Approximate values from a learned model for possibly hypothetical materials.

Calculations on Rb6Mg3Se4S2 (space group #72) with ML-r2SCAN (remark: without LO-TO splitting) yield a highest optical phonon frequency at Γ of 365 cm-1.